ML-r²SCAN+rVV10 gives monolayer BiOBr on VS2 an unrelaxed work of adhesion of 0.25 J/m^2.